Q: What does ML-r²SCAN give for tetragonal Mg2TeS in I-42d (remark: without LO-TO splitting)?
A: The maximum zone-center phonon frequency (no LO-TO splitting) is 336 cm-1.

Task: estimate the ML-r²SCAN result for rhombohedral RbPd2Te3(10-17) in R-3m.
Answer: VBM depth below vacuum 4.35 eV

Task: estimate the ML-r2SCAN with HSE06 band edges result for substitutional N on the S site (NS) in orthorhombic AgZnPS4 in Pna2_1 (remark: further charges may be stable).
Answer: acceptor level (-/0) above E_v 0.70 eV

Q: What does ML-r2SCAN+rVV10 with HSE06 band edges give for the Bi(01-12)/single-layer arsenene junction (remark: this method failed a lab check)?
A: The n-type Schottky barrier is 0.70 eV.

Q: What does ML-r2SCAN+rVV10 give for trigonal Na6AgTm14As7S14 in P-3?
A: The bulk elastic modulus is 65 GPa.

Task: estimate the ML-r2SCAN+U result for monoclinic BaSr3Co3C5O13 in P2/c.
Answer: shear modulus 31.6 GPa

Task: estimate the ML-r2SCAN+U+rVV10 result for rhombohedral Cd3MnBr8(0001) in R-3m.
Answer: E_surf 0.11 J/m2

Task: estimate the ML-r²SCAN result for a Hf3Rh5 contact on 3C-SiC(001).
Answer: interface energy 1.47 J/m2

Q: What does ML-r2SCAN+rVV10 give for Fd-3m Si(110) on Fd-3m La2Sn2O7(100) (remark: this method failed a lab check)?
A: The ideal work of separation (W_sep) is 2.46 J/m2.

Task: estimate the ML-r2SCAN+U result for monoclinic Zn6Co3As6W2O30 in P2_1 (300 K).
Answer: lattice thermal conductivity κ_pure of isotopically pure material 2.52 W/mK

Q: What does ML-r²SCAN give for amorphous Co98Lu2 oxide (remark: a learned potential made the glass)?
A: The ε(0) is 13.8.

Q: What does ML-r²SCAN give for a TaZr electrode on a-HfO2, interfacial oxygen 2 nm⁻² (remark: a learned potential made the glass)?
A: The W_sep (unrelaxed) is 3.59 J/m2.

Task: estimate the ML-HSE06 + spin-orbit coupling result for the interface of In0.125Ga0.875As0.9375P0.0625 with Si1−xGex (x = 0.6875), (001) orientation, at the in-plane lattice constant of Si (remark: this method failed a lab check).
Answer: conduction-band offset (second layer minus the first layer) -0.04 eV

Task: estimate the ML-r2SCAN with HSE06's shift result for amorphous Ta43Al26Si16Ge15 oxide (remark: a learned potential made the glass; this method failed a lab check).
Answer: estimated Tauc-plot optical bandgap 5.02 eV

Q: What does ML-HSE give for trigonal MgS2O6Cl2 in P-3?
A: The estimated bandgap energy is 6.53 eV.

Task: estimate the ML-r2SCAN+U result for triclinic Mg2FeTeO6 in P1 (300 K).
Answer: lattice thermal conductivity κ_pure of isotopically pure material 8.2 W/mK

Task: estimate the ML-HSE result for monoclinic Li3Ag3SnBr8 in P2_1/c.
Answer: estimated bandgap energy 3.13 eV

Q: What does ML-HSE06 + spin-orbit coupling give for the interface of Si1−xGex (x = 0.46875) with ZnxMg1−xSe (x = 0.75), (110) orientation, at the in-plane lattice constant of Si0.75Ge0.25 (remark: this method failed a lab check)?
A: The conduction-band offset (second layer minus the first layer) is 0.12 eV.

Task: estimate the ML-HSE06 + spin-orbit coupling result for the interface of GaSb with Al0.25Ga0.75As0.125Sb0.875, (001) orientation, at the in-plane lattice constant of InP (remark: this method failed a lab check).
Answer: valence-band offset (first layer minus the second layer) 0.21 eV

Task: estimate the ML-r²SCAN result for Sc2Cu3As4H3 in Imm2.
Answer: bulk elastic modulus 85 GPa

Q: What does ML-r2SCAN with HSE06 band edges give for a Cu2As contact on Si(111), with interfacial Pd (remark: this method failed a lab check)?
A: The n-type Schottky barrier is 0.55 eV.

Task: estimate the ML-r2SCAN+rVV10 with HSE06 band edges result for the BeO(10-10) [P6_3mc]/Sr2NBr(10-14) [R-3m] heterointerface.
Answer: valence-band offset (film minus the substrate) -3.62 eV

Q: What does ML-r²SCAN give for a crystalline PdRu electrode on a-Al2O3 (remark: a learned potential made the glass)?
A: The W_sep (unrelaxed) is 1.20 J/m2.

Task: estimate the ML-r²SCAN result for tetragonal Ge3O4(AsO4) in P-4.
Answer: shear modulus 22.5 GPa

Q: What does ML-r²SCAN give for Rh/Te site exchange in rhombohedral Cr3RhTe8 in R-3m (charge: 0)?
A: The energy required to interchange two atoms on nearby lattice sites is 2.12 eV.

Task: estimate the ML-r2SCAN+rVV10 result for P-3m1 HfTe2(0001) on Pm-3m BaNbF3(100), fit 2 (remark: this method failed a lab check).
Answer: ideal work of separation (W_sep) 0.87 J/m2

Task: estimate the ML-r²SCAN result for cubic Y3Mg2In5Cu5(110) in I-43d.
Answer: E_surf 1.14 J/m2

Task: estimate the ML-r2SCAN with HSE06 band edges result for a RhTe contact on GaAs(110) (remark: this method failed a lab check).
Answer: n-type Schottky barrier 0.75 eV

Task: estimate the ML-r²SCAN result for orthorhombic Ti4MnN2 in Cmcm.
Answer: formation enthalpy -1.21 eV/atom

Task: estimate the ML-r2SCAN+rVV10 with HSE06 band edges result for the Na(110)/Hf-terminated SrHfO3(010) interface.
Answer: n-type Schottky barrier 0.89 eV

Q: What does ML-r2SCAN+rVV10 with HSE06 band edges give for the MgCO3(10-14) [R-3c]/RbCaF3(110) [Pm-3m] heterointerface, fit 3?
A: The valence-band offset (film minus the substrate) is 1.68 eV.

Task: estimate the ML-r²SCAN result for orthorhombic Sc3AgAu(011) in Cmcm.
Answer: E_ads(H) from r2SCAN -1.05 eV